Estimates, from a fitted model

For each compound: ML-estimated highest zone-centre phonon frequency [THz]; ML-estimated bulk modulus B [GPa]; ML-estimated thermal conductivity [W/(m K)]
ScTa$_{4}$PPd$_{3}$Se$_{20}$ 12.0 30.4 2.1
K$_{2}$MnSiS$_{4}$ 16.4 28.0 1.5
PNbH0.15O3.85 43.3 51 3.0
Y$_{2}$ZnMnO$_{6}$ 19.7 180 2.5
K$_{2}$SrAl$_{2}$Fe$_{2}$O$_{8}$ 25.9 73 2.8
AgIn$_{0.03}$Ga$_{0.97}$Se$_{2}$ 7.62 52 0.9
Cs$_{2}$PdSe$_{2}$ [Immm] 6.97 28.4 1.0
Na$_{2}$InMgCl$_{7}$ 10.8 20.2 0.9
Sm$_{3}$S$_{3}$O$_{14}$ 36.7 84 2.4
MnC6Cl2O2F4 55.7 12.3 1.7
yttrium sesquiselenide 6.70 55 2.6
AuSBr 12.5 18.0 1.1
Ta3.46P0.54 12.1 230 4.7
Se$_{6}$Br$_{4}$O$_{2}$ 21.8 12.1 1.0
La$_{3}$W(FO$_{2}$)$_{3}$ [P6$_{3}$/m] 26.0 115 1.9
ReBrO$_{4}$ 29.5 16.5 2.0
Li$_{2}$Al$_{6}$O$_{15}$ [C2/m] 27.5 139 7.6
KMgGaF$_{6}$ 18.9 56 3.2
Al$_{0.004}$Cr$_{2.006}$Mg$_{0.1473}$O$_{4}$Zn$_{0.8347}$ 20.7 206 8
Dy2Ga3SbP4 10.9 79 2.8
Pt$_{3}$As 6.71 213 3.4
H$_{3}$IrCO$_{5}$ 91.5 53 4.0
CeMn2Sb2 6.24 49.3 3.0
PrAl3(BO3)4 41.4 181 6.1